Machine-learning estimates, not calculations

Q: What does ML-r2SCAN+rVV10 give for L12 TmIn₃(111) covered by A15 Nb₃Te(111)?
A: The work of separation is 2.56 J/m².

Task: estimate the ML-r2SCAN+rVV10 result for tetragonal WO₃(001) covered by tetragonal ZrS(001) (remark: this method failed a lab check: work of separation).
Answer: work of separation 1.31 J/m²

Q: What does ML-r2SCAN+rVV10 give for L12 PaIr₃(110) covered by face-centered cubic Pd(111)?
A: The work of separation is 4.24 J/m².

Task: estimate the ML-r2SCAN+rVV10 result for trigonal AgScSe₂(0001) covered by anti-ThCr2Si2-type Gd₂BiO₂(001) (remark: this method failed a lab check: work of separation).
Answer: work of separation 1.87 J/m²

Q: What does ML-r2SCAN+rVV10 give for Pnma Ir3Si4(100) on P-3m1 Zr5Te6(10-10)?
A: The work of separation is 1.84 J/m².

Q: What does ML-r2SCAN+rVV10 give for tetragonal Cu₂CdSiTe₄(110) covered by cubic C(110)?
A: The work of separation is 1.69 J/m².

Task: estimate the ML-r2SCAN+rVV10 result for the Be(0001)/C-ended W₂C(110) interface (remark: this method has passed no lab check, and failed one on pairs that react).
Answer: work of separation 2.86 J/m²

Q: What does ML-r2SCAN+rVV10 give for cubic Nb₃Sn(100) covered by tetragonal ZrAl₃(001)?
A: The work of separation is 3.13 J/m².

Task: estimate the ML-r2SCAN+rVV10 result for cubic RbF(100) covered by SiC(100) (F4̄3m).
Answer: work of separation 0.29 J/m²

Q: What does ML-r2SCAN+rVV10 give for monoclinic HgCdO₂(100) covered by hexagonal Cd(101̄0) (remark: this method failed a lab check: work of separation)?
A: The work of separation is 0.88 J/m².

Task: estimate the ML-r2SCAN+rVV10 result for I4/mmm MoSi2(001) on C2/m CuAl(10-1).
Answer: work of separation 2.67 J/m²

Task: estimate the ML-r2SCAN+rVV10 result for orthorhombic TlF(100) covered by tetragonal CdGeAs₂(100).
Answer: work of separation 0.3 J/m²

Task: estimate the ML-r2SCAN+rVV10 result for the Ir(111)/WO₂(111) interface (remark: this method has passed no lab check, and failed one on pairs that react).
Answer: work of separation 2.59 J/m²

Task: estimate the ML-r2SCAN+rVV10 result for monoclinic AlNbO₄(001) covered by tetragonal Ba₂ZrO₄(001).
Answer: work of separation 0.73 J/m²

Q: What does ML-r2SCAN+rVV10 give for tetragonal ZnF₂(110) covered by tetragonal PdHg(101) (remark: this method failed a lab check: work of separation)?
A: The work of separation is 0.54 J/m².

Q: What does ML-r2SCAN+rVV10 give for hexagonal YSF(101̄0) covered by CrB-type NiB(010) (remark: this method failed a lab check: work of separation)?
A: The work of separation is 0.57 J/m².

Q: What does ML-r2SCAN+rVV10 give for orthorhombic BaI₂(001) covered by cubic TaC(100) (remark: this method failed a lab check: work of separation)?
A: The work of separation is 0.48 J/m².

Task: estimate the ML-r2SCAN+rVV10 result for cubic Laves phase NdMg₂(111) covered by trigonal IrGe₄(0001).
Answer: work of separation 3.13 J/m²

Task: estimate the ML-r2SCAN+rVV10 result for P63/mmc Tc(10-11) on P63/mmc Co(10-10).
Answer: work of separation 4.99 J/m²

Q: What does ML-r2SCAN+rVV10 give for hexagonal V₂AlC(0001) covered by cubic ScAl₃(111)?
A: The work of separation is 4.53 J/m².

Q: What does ML-r2SCAN+rVV10 give for the Ga(010)/TaN-ended tungsten carbide-structured TaN(101̄1) interface (remark: this method has passed no lab check, and failed one on pairs that react)?
A: The work of separation is 2.36 J/m².

Task: estimate the ML-r2SCAN+rVV10 result for Pm-3m YPd3(100) on R3m NiS(02-21).
Answer: work of separation 2.49 J/m²

Q: What does ML-r2SCAN+rVV10 give for Fm-3m LaSb(100) on I-42d CuBS2(103) (remark: this method failed a lab check: work of separation)?
A: The work of separation is 0.97 J/m².

Task: estimate the ML-r2SCAN+rVV10 result for Pm-3m CuAu3(100) on Cmc21 MoP2(111).
Answer: work of separation 2.35 J/m²

Task: estimate the ML-r2SCAN+rVV10 result for cubic BAs(100) covered by tetragonal WB(001) (remark: this method failed a lab check: work of separation).
Answer: work of separation 2.34 J/m²

Task: estimate the ML-r2SCAN+rVV10 result for orthorhombic SrZnO₂(001) covered by cubic YPt₃(110) (remark: this method failed a lab check: work of separation).
Answer: work of separation 2.19 J/m²

Q: What does ML-r2SCAN+rVV10 give for NaCl-type KH(110) covered by cubic Ca₃SnO(110)?
A: The work of separation is 0.74 J/m².

Task: estimate the ML-r2SCAN+rVV10 result for Fd-3m LaPt2(100) on P4/nmm ZrS(001).
Answer: work of separation 1.38 J/m²

Task: estimate the ML-r2SCAN+rVV10 result for orthorhombic RuGa₂(111) covered by hexagonal LaCu₂(101̄1) (remark: this method failed a lab check: work of separation).
Answer: work of separation 2.53 J/m²

Q: What does ML-r2SCAN+rVV10 give for hexagonal SrPd₅(101̄0) covered by monoclinic TaAs₂(101̄)?
A: The work of separation is 2.58 J/m².

Task: estimate the ML-r2SCAN+rVV10 result for cubic KBr(100) covered by orthorhombic K₂Se₃(010).
Answer: work of separation 0.29 J/m²

Task: estimate the ML-r2SCAN+rVV10 result for cubic Si(100) covered by orthorhombic La₃TaO₇(100).
Answer: work of separation 1.33 J/m²